Output of a DFT surrogate.

trigonal Al2CrGaGe2O12 (#149)
functional: ML-r2SCAN
estimated E_g: 0.00 eV

Cu (copper), Co in dilute solid solution
functional: ML-r2SCAN
impurity solution energy relative to its pure element: 0.53 eV

monoclinic C4H11BBrF4N (#11), F_C
functional: ML-HSE06
remark: further charges may be stable
(0/−1) thermodynamic transition level above the valence band edge: 2.96 eV

monoclinic Fr2SiS4 (#12)
functional: ML-r2SCAN+rVV10
valence-band hole effective mass: 2.21 m₀

tetragonal KBaTa2O6 (#123), (102) surface plane
functional: ML-r2SCAN+rVV10
surface energy per unit area: 1.53 J/m²

glassy TaSiMgScOx (Ta:Si:Mg:Sc = 53:33:7:7)
functional: ML-r2SCAN
remark: a learned potential made the glass
energy of formation (E_form): -2.98 eV per atom

BeMnSe2 (Pna21), neutral Se vacancy, Se-rich
functional: ML-r2SCAN+rVV10
defect formation enthalpy ΔH_f: 4.29 eV

rhombohedral TlCrS2 (#160), (0001) surface plane
functional: ML-RPBE
DFT-RPBE adsorption energy E_ads of H: 0.80 eV

monoclinic CuAs (#11)
functional: ML-r2SCAN
ρ(300 K): 24.0 μΩ-cm

monoclinic Gd2MgHfO6 (#8)
functional: ML-r2SCAN
remark: without LO-TO splitting
highest-frequency Γ mode without LO–TO splitting: 681 cm⁻¹

KBiSrCl6 (P-31c)
functional: ML-HSE06
estimated E_g: 5.27 eV

Zr-ended SrZrO3(101) (orthorhombic perovskite type)/Bi(0001) interface
functional: ML-r2SCAN+rVV10 with HSE06 band edges
Schottky barrier height for electrons: 2.61 eV

Si1−xGex (x = 0.03125)/Si1−xGex (x = 0.28125) interface, pseudomorphic on Si0.78125Ge0.21875(001)
functional: ML-HSE06 + SOC
remark: this method failed a lab check
conduction band offset ΔE_c (positive if lower in Si0.96875Ge0.03125): 0.19 eV

LaNi2As2 (P4/nmm)
functional: ML-r2SCAN, quasi-harmonic to first order
average linear CTE at room temperature (r2SCAN): 14.3 ×10⁻⁶ K⁻¹

RbCuTiS3 (P21/m), Cu and S on each other's sites, charge: 0
functional: ML-r2SCAN+rVV10
total energy change on exchanging the positions of two nearby atoms: 3.05 eV

cubic LiSmSi (#216), temperature: 300
functional: ML-r2SCAN+rVV10
Tr(κ_L)/3 of the isotopically pure material at room temperature (BTE, r2SCAN functional): 10.2 W/(m K)